Estimated by a model fitted to DFT

crystal  space group  case  functional  remark  result
monoclinic ZrO₂  -  migration of the Se(O)–v(O) pair, q=-2  ML-estimated r2SCAN  -  migration barrier 3.15 eV
GaN  -  Sb(Ga)–v(Ga)  ML-HSE06  -  binding energy (positive if they attract) (Fermi level at the valence band's top) -0.1 eV
bixbyite In₂O₃  -  Be(In)–Mnᵢ  surrogate HSE06  -  binding energy (positive if they attract) (Be_In(-1) + Mn_i(+2) → Be_In–Mn_i(+1)) 2 eV
cubic Sc₂O₃  -  Mo(Sc)–Cᵢ  ML-HSE06  -  binding energy (positive if they attract) (Mo_Sc(-1) + C_i(-2) → Mo_Sc–C_i(-3)) 0.94 eV
BN  P63/mmc  K migration by the interstitial mechanism, hexagonal, charge +1  ML-r2SCAN  -  migration barrier 0.29 eV
m-HfO₂  -  Mnᵢ–Nᵢ  surrogate HSE06  shallow levels aren't counted  transition level above valence band (-1/-2) 3.66 eV
garnet Y₃Al₅O₁₂  -  Br hopping between interstitial positions, q=-1  ML-predicted HSE06  -  migration barrier 1.04 eV
quartz (SiO₂)  P3₂21, No. 154  Te(O)–Te(O)  ML-predicted HSE06  shallow levels aren't counted  transition level above valence band (+3/+2) 0.22 eV